Estimated by a model fitted to DFT

crystal	space group	system	theory	remark	result
zinc-blende AlAs	-	nearest-neighbour configuration of an interstitial H atom and a vacancy left by a missing Al atom	surrogate HSE06	-	Fermi-level-dependent binding energy at mid-gap 2.06 eV
monoclinic HfO2	-	complex of carbon at an oxygen site and iron replacing a hafnium atom	ML-HSE06	-	fixed-charge binding energy (q = +5) 2.2 eV
β-Si3N4	-	Si_N-Cr_i complex	ML-HSE06	shallow levels aren't counted	0/-1 level, VBM-referenced 4.3 eV
SiC	F-43m	Fe_Si-V_Si pair with charge +1, 3C	ML-r2SCAN	-	diffusion barrier 5.24 eV
zinc-blende GaAs	F-43m	I on As's site next to S on As's site	ML-HSE06	-	pair binding energy at total charge +1 0.19 eV
alpha-Ge	-	Co_i interstitial next to a Na_i interstitial	ML-HSE06	-	energy gain upon Co_i(+1) + Na_i(+1) + 2 e⁻ → Co_i–Na_i(0) 0.03 eV
zinc-blende SiGe	-	single Mg atom replacing Si as a nearest neighbour of Ni on the Si sublattice, an ordered alloy	ML-estimated HSE06	-	neutral-state association energy 0.53 eV
β-Ga2O3	C2/m	one Mo atom in place of a host Ga atom in the first coordination shell of the Mn interstitial	ML-predicted HSE06	-	energy gain upon Mo_Ga(+1) + Mn_i(+1) → Mo_Ga–Mn_i(+2) -0.07 eV